Estimates for ideal, clean interfaces

Formula; Method; Remark; Work of separation [J m⁻²]
bcc Cr(110) on top of rhombohedral Ba2BiSbO6(11-20); ML-r2SCAN+rVV10; this method failed a lab check: work of separation; 3.27
cubic ScPt(111) on top of cubic Ir(110); ML-r2SCAN+rVV10; -; 4.85
hexagonal Hf2S(0001) on top of rhombohedral NaYS2(10-14); ML-r2SCAN+rVV10; this method failed a lab check: work of separation; 1.28
CrB-type TaB(010) on top of orthorhombic YCuS2(100); ML-r2SCAN+rVV10; this method failed a lab check: work of separation; 1.91
Pnnm PtGe2(101) on Pm-3m Ti3AlC(100); ML-r2SCAN+rVV10; -; 2.74
B2 YAg(111) on top of tetragonal ZrH2(101); ML-r2SCAN+rVV10; -; 1.75
Cd(0001) on LaScO3(010) (orthorhombic perovskite structure); ML-r2SCAN+rVV10; this method failed a lab check: a work of adhesion's change between two substrates; 1.11
monoclinic Nb2Se(100) on top of sulvanite-type Cu3VSe4(110); ML-r2SCAN+rVV10; this method failed a lab check: work of separation; 1.17
L12 ScRh3(111) on top of hexagonal Mo2GaC(0001); ML-r2SCAN+rVV10; -; 5.05
TiSi2(010) [Fddd] on top of B27-TiB(210); ML-r2SCAN+rVV10; -; 3.97
bcc V(110) on top of chalcopyrite CuInTe2(110); ML-r2SCAN+rVV10; this method failed a lab check: work of separation; 2.23
orthorhombic ZrPtGe(001) on top of α-Pt2Si(112); ML-r2SCAN+rVV10; -; 2.99
orthorhombic Co2Si(100) on top of orthorhombic PdSi(011); ML-r2SCAN+rVV10; -; 3.96
cubic HfC(100) on top of cubic RhSi(110); ML-r2SCAN+rVV10; -; 2.74
CsCl-type PrCd(100) on top of cubic Si(100); ML-r2SCAN+rVV10; this method failed a lab check: work of separation; 3.66
cubic V3Si(100) on top of rock-salt MgO(100); ML-r2SCAN+rVV10; this method failed a lab check: work of separation; 1.2
Mg(0001) on PtSi(111) (MnP structure); ML-r2SCAN+rVV10; this method has passed no lab check, and failed one on pairs that react; 2.17
L12 ThRh3(111) on top of hexagonal Zr(10-11); ML-r2SCAN+rVV10; -; 4.17
cubic ThN(111) on top of cubic PtSn2(110); ML-r2SCAN+rVV10; -; 2.67
cubic BaNbO3(110) on top of monoclinic Ni3Sn4(001); ML-r2SCAN+rVV10; -; 1.13
P63/mmc Hf(10-11) on I4/mmm Pa(101); ML-r2SCAN+rVV10; -; 3.59
Fm-3m Ir(100) on P21 Te2O5(001); ML-r2SCAN+rVV10; this method failed a lab check: work of separation; 1.88
cubic MgAg(111) on top of fcc Ac(111); ML-r2SCAN+rVV10; -; 1.95
R-3m RbNdO2(0001) on R-3m Sb2Te3(0001); ML-r2SCAN+rVV10; -; 0.37